Neural-network predictions for materials that may not exist.

When a neutral missing Se atom (VSe) in Sc1 Se1 Sr1 [P4/nmm] is calculated with ML-r2SCAN, the change in net magnetic moment per vacancy is 0.008 Bohr magnetons.

When a neutral missing O atom (VO) in Ag4 Ca1 O4 Sr1 [I4_1/amd] is calculated with ML-r2SCAN, the change in net magnetic moment per vacancy is 0.002 Bohr magnetons.

When a neutral missing Ge atom (VGe) in Ge1 Mn2 Te4 [Pnma] is calculated with ML-r2SCAN+rVV10, the change in net magnetic moment per vacancy is 0.027 Bohr magnetons.

When a neutral O vacancy in Na2ZrSi2O7 [P-1] is calculated with ML-r2SCAN, the change in net magnetic moment per vacancy is 0.000 Bohr magnetons.

When a neutral Y vacancy in Ca3Y2SiPd2Rh3 [P-3m1] is calculated with ML-r2SCAN, the change in net magnetic moment per vacancy is 0.001 Bohr magnetons.

We ran ML-r2SCAN on a neutral missing O atom (VO) in Ba1 Cu3 O12 Ta3 Zn1 [R-3] and found that its change in net magnetic moment per vacancy is -0.080 Bohr magnetons.

We ran ML-r2SCAN on a neutral S vacancy in Li2ZnSnS4 [Pc] and found that its change in net magnetic moment per vacancy is -0.002 Bohr magnetons.

We ran ML-r2SCAN on a neutral C vacancy in TiVC [P3m1] and found that its change in net magnetic moment per vacancy is 0.002 Bohr magnetons.

We ran ML-r2SCAN on a neutral missing Nb atom (VNb) in Au2 La1 Nb2 [I4/mmm] and found that its change in net magnetic moment per vacancy is 0.005 Bohr magnetons.

When a neutral Ba vacancy in BaRhSn [P-62m] is calculated with ML-r2SCAN, the change in net magnetic moment per vacancy is 0.002 Bohr magnetons.

We ran ML-r2SCAN+U on a neutral O vacancy in CoSn(ScO3)2 [R-3] and found that its change in net magnetic moment per vacancy is 0.001 Bohr magnetons.

When a neutral O vacancy in Sr4YO5 [I4/mmm] is calculated with ML-r2SCAN+rVV10, the change in net magnetic moment per vacancy is 0.008 Bohr magnetons.

We ran ML-r2SCAN on a neutral missing Zn atom (VZn) in Sb2 Te1 Zn4 [I-42d] and found that its change in net magnetic moment per vacancy is -0.002 Bohr magnetons.

We ran ML-r2SCAN on a neutral missing O atom (VO) in Al1 Ge1 Mg1 O6 Y1 [P2_1/c] and found that its change in net magnetic moment per vacancy is 0.001 Bohr magnetons.

We ran ML-r2SCAN on a neutral missing Ba atom (VBa) in Ba7 Ca2 Sc2 Y3 [C2/m] and found that its change in net magnetic moment per vacancy is 0.243 Bohr magnetons.

When a neutral missing Pb atom (VPb) in Ga7 Pb12 Sr2 [P-3] is calculated with ML-r2SCAN, the change in net magnetic moment per vacancy is 0.004 Bohr magnetons.

When a neutral missing O atom (VO) in Ga1 O3 Ta4 [P6_3/mmc] is calculated with ML-r2SCAN, the change in net magnetic moment per vacancy is 0.001 Bohr magnetons.

When a neutral missing Pd atom (VPd) in Pd1 Se2 [Pbca] is calculated with ML-r2SCAN+rVV10, the change in net magnetic moment per vacancy is -0.001 Bohr magnetons.

We ran ML-r2SCAN on a neutral missing Sb atom (VSb) in Al1 Cu2 Ga1 S2 Sb2 [P-1] and found that its change in net magnetic moment per vacancy is 0.007 Bohr magnetons.

When a neutral missing P atom (VP) in B1 P1 Zr3 [Cmcm] is calculated with ML-r2SCAN, the change in net magnetic moment per vacancy is 0.002 Bohr magnetons.

We ran ML-r2SCAN on a neutral S vacancy in AgCuIn2S4 [P21] and found that its change in net magnetic moment per vacancy is 0.000 Bohr magnetons.

When a neutral missing Se atom (VSe) in Al2 Cd3 In1 Sb3 Se3 [P-1] is calculated with ML-r2SCAN+rVV10, the change in net magnetic moment per vacancy is -0.001 Bohr magnetons.

We ran ML-r2SCAN on a neutral missing O atom (VO) in Fr1 Nb1 O3 [R-3] and found that its change in net magnetic moment per vacancy is 0.001 Bohr magnetons.

We ran ML-r2SCAN on a neutral missing C atom (VC) in C5 La3 Nb4 [P-1] and found that its change in net magnetic moment per vacancy is -0.002 Bohr magnetons.